Estimated by a model fitted to DFT

At the surrogate HSE06 level, the Cr_Si-Ni_i complex in diamond cubic Si in Fd-3m (remark: shallow levels aren't counted) shows a +1/0 thermodynamic level (from VBM) of 0.52 eV.
At the estimated HSE06 level, the Al-on-Si substitution adjacent to the H_i defect in α-quartz SiO2 (remark: shallow levels aren't counted) shows a transition level above valence band (0/-2) of 6.41 eV.
According to ML-predicted HSE06, the nearest-neighbour configuration of the Si-on-Al substitution and the Ta_Al substitutional defect in wurtzite AlN (remark: shallow levels aren't counted) has a ε(-1/-2) referenced to the valence band edge of 5.57 eV.
According to ML-predicted HSE06, Ti replacing a Zr atom next to a Li_i interstitial in monoclinic ZrO2 in P21/c (remark: shallow levels aren't counted) has a thermodynamic charge transition level (+2/+1) from the valence band of 0.31 eV.
According to ML-HSE06, W on Hf's site next to interstitial Li in m-HfO2 (remark: shallow levels aren't counted) has a transition level above valence band (0/-2) of 5.14 eV.
According to ML-HSE06, a La_Hf substitution next to Li at a Zr site in HfZrO4 in Pc (an ordered alloy) (remark: shallow levels aren't counted) has a transition level for -1/-2 relative to the VBM of 1.46 eV.
According to estimated HSE06, an As atom occupying a Hf site paired with substitutional F on the O sublattice in HfSiO4 in I41/amd (remark: shallow levels aren't counted) has a (-2/-4) level measured from the valence band maximum of 6.22 eV.
According to surrogate HSE06, the nearest-neighbour pair of the P_O substitutional defect and the Mg_Al substitutional defect in alpha-Al2O3 in R-3c (remark: shallow levels aren't counted) has a location of ε(+6/+5) above the valence band edge of 0.21 eV.
At the ML-HSE06 hybrid DFT level, a vacancy of O next to interstitial vanadium (V, which isn't a vacancy) in α-quartz GeO2 in P3121 (remark: shallow levels aren't counted) shows an ε(0/-) − Ev of 5.12 eV.
According to ML-predicted HSE06, aluminum substituting for silicon paired with chlorine on the carbon site in 4H-SiC (remark: shallow levels aren't counted) has a +2/+1 level, VBM-referenced of 2.24 eV.
According to estimated HSE06, a nearest-neighbor pair of interstitial nitrogen and substitutional barium on the gallium sublattice in β-Ga2O3 (remark: shallow levels aren't counted) has a thermodynamic charge transition level (0/-1) from the valence band of 2.95 eV.